Estimated by a model fitted to DFT

When a nearest-neighbor Cu_{O}–Ag_{Cu} pair in cuprite Cu2O is calculated with ML-predicted HSE, the binding energy (positive if they attract) (Fermi level at mid-gap) is 0.52 eV.

When a nearest-neighbor Ti_{Ga}–Ti_{Ga} pair in monoclinic Ga2O3 is calculated with ML-estimated HSE, the binding energy (positive if they attract) (between neutral defects) is 0 eV.

We ran estimated HSE on As on N's site next to Y on Ga's site in wurtzite GaN [P63mc] and found that its binding energy (positive if they attract) (between neutral defects) is -0.37 eV.

We ran surrogate HSE on a nearest-neighbor K_{i}–Be_{In} pair in InGaZnO4 [P2/m, no. 10] (ordered alloy) and found that its binding energy (positive if they attract) (Be_In(+1) + K_i(+1) → Be_In–K_i(+2)) is 0.3 eV.

We ran surrogate HSE on a nearest-neighbor N_{O}–Ge_{Ti} pair in anatase TiO2 [I41/amd, no. 141] and found that its binding energy (positive if they attract) (Fermi level at the host's own trapped hole's level) is 0.31 eV.

When a nearest-neighbor Ge_{Mg}–Ge_{Mg} pair in rock-salt MgO is calculated with estimated HSE, the binding energy (positive if they attract) (between neutral defects) is 0.56 eV.

We ran surrogate HSE on C on O's site next to Mg on Sc's site in cubic Sc2O3 [Ia-3] and found that its binding energy (positive if they attract) (C_O(-1) + Mg_Sc(-1) → C_O–Mg_Sc(-2)) is -0.34 eV.

When a nearest-neighbor Si_{Hf}–Cd_{Hf} pair in monoclinic HfO2 is calculated with ML-HSE, the binding energy (positive if they attract) (Cd_Hf(0) + Si_Hf(0) → Cd_Hf–Si_Hf(0)) is 1.04 eV.

When a nearest-neighbor Si_{i}–Cr_{i} pair in c-Si is calculated with ML-HSE, the binding energy (positive if they attract) (Cr_i(+1) + Si_i(0) → Cr_i–Si_i(+1)) is 1.56 eV.

When vanadium at an interstitial site next to substitutional S on the O site in bixbyite In2O3 is calculated with ML-HSE, the binding energy (positive if they attract) (between neutral defects) is 0.22 eV.

We ran estimated HSE on a nearest-neighbor Zn_{i}–v_{O} pair in B4 ZnO and found that its binding energy (positive if they attract) (v_O(+2) + Zn_i(+2) → v_O–Zn_i(+4)) is -1.57 eV.

When Cl on O's site next to interstitial Fe in cubic Y2O3 [Ia-3] is calculated with ML-HSE, the binding energy (positive if they attract) (Cl_O(0) + Fe_i(0) → Cl_O–Fe_i(0)) is 0.38 eV.

When Mn on Hf's site next to a vacancy of Si in HfSiO4 [I41/amd] is calculated with estimated HSE, the binding energy (positive if they attract) (between neutral defects) is 0.86 eV.

We ran surrogate HSE on a nearest-neighbor O_{i}–Y_{Zr} pair in HfZrO4 [Pc, no. 7] (ordered alloy) and found that its binding energy (positive if they attract) (Y_Zr(-1) + O_i(+2) → Y_Zr–O_i(+1)) is 0.69 eV.

We ran surrogate HSE on B on Ge's site next to Bi on Ge's site in zinc-blende SiGe [F-43m] (an ordered alloy) and found that its binding energy (positive if they attract) (B_Ge(-1) + Bi_Ge(+1) → B_Ge–Bi_Ge(0)) is 0.37 eV.

We ran ML-predicted HSE on a nearest-neighbor Cu_{i}–Cl_{Se} pair in cubic ZnSe and found that its binding energy (positive if they attract) (Cl_Se(+1) + Cu_i(+1) → Cl_Se–Cu_i(+2)) is -0.28 eV.

When a nearest-neighbor Sr_{B}–Ga_{B} pair in h-BN is calculated with ML-HSE, the binding energy (positive if they attract) (Ga_B(0) + Sr_B(-1) → Ga_B–Sr_B(-1)) is 0.38 eV.

When a nearest-neighbor In_{Si}–C_{N} pair in beta-Si3N4 is calculated with surrogate HSE, the binding energy (positive if they attract) (between neutral defects) is 1.69 eV.

When N on O's site next to Na on Ge's site in rutile GeO2 [P42/mnm] is calculated with ML-estimated HSE, the binding energy (positive if they attract) (N_O(0) + Na_Ge(+1) → N_O–Na_Ge(+1)) is 2.73 eV.

When a nearest-neighbor Ca_{Al}–Be_{Al} pair in sapphire (Al2O3) is calculated with surrogate HSE, the binding energy (positive if they attract) (Be_Al(-1) + Ca_Al(-1) → Be_Al–Ca_Al(-2)) is -0.29 eV.

When a nearest-neighbor Na_{i}–Be_{Si} pair in low quartz (SiO2) is calculated with ML-HSE, the binding energy (positive if they attract) (Be_Si(-2) + Na_i(+1) → Be_Si–Na_i(-1)) is 2.87 eV.

When a nearest-neighbor Zn_{Zr}–Mg_{Zr} pair in m-ZrO2 is calculated with estimated HSE, the binding energy (positive if they attract) (Mg_Zr(0) + Zn_Zr(-2) → Mg_Zr–Zn_Zr(-2)) is 0.9 eV.

When a nearest-neighbor Be_{Ga}–As_{Ga} pair in cubic GaAs is calculated with surrogate HSE, the binding energy (positive if they attract) (As_Ga(0) + Be_Ga(-1) → As_Ga–Be_Ga(-1)) is 0.07 eV.

When a nearest-neighbor F_{i}–Bi_{C} pair in C [Fd-3m, no. 227] is calculated with ML-HSE, the binding energy (positive if they attract) (Bi_C(-1) + F_i(-1) → Bi_C–F_i(-2)) is -0.02 eV.

When a nearest-neighbor Si_{Sn}–Hf_{Sn} pair in rutile SnO2 is calculated with ML-predicted HSE, the binding energy (positive if they attract) (Hf_Sn(0) + Si_Sn(0) → Hf_Sn–Si_Sn(0)) is 0.16 eV.

We ran ML-predicted HSE on a nearest-neighbor Na_{Be}–F_{O} pair in wurtzite BeO [P63mc, no. 186] and found that its binding energy (positive if they attract) (between neutral defects) is 8.76 eV.

We ran ML-HSE on a nearest-neighbor O_{i}–N_{i} pair in Ge-I and found that its binding energy (positive if they attract) (Fermi level at mid-gap) is 1.24 eV.

We ran estimated HSE on Sb on Si's site next to interstitial Ni in 4H-SiC [P63mc] and found that its binding energy (positive if they attract) (Sb_Si(+1) + Ni_i(-1) → Sb_Si–Ni_i(0)) is 0.68 eV.

We ran ML-estimated HSE on a nearest-neighbor Fe_{i}–La_{Mo} pair in 2H-MoS2 [P63/mmc, no. 194] and found that its binding energy (positive if they attract) (La_Mo(-1) + Fe_i(+2) → La_Mo–Fe_i(+1)) is 1.07 eV.

We ran ML-predicted HSE on a nearest-neighbor Cl_{i}–As_{O} pair in tetragonal SnO and found that its binding energy (positive if they attract) (As_O(-1) + Cl_i(+1) → As_O–Cl_i(0)) is 0.64 eV.

We ran ML-HSE on a nearest-neighbor Mo_{W}–Li_{W} pair in 2H-WS2 and found that its binding energy (positive if they attract) (Fermi level at the conduction band's bottom) is -0.13 eV.

When a nearest-neighbor H_{i}–v_{N} pair in sinoite (Si2N2O) is calculated with surrogate HSE, the binding energy (positive if they attract) (v_N(-1) + H_i(+1) → v_N–H_i(0)) is 3.48 eV.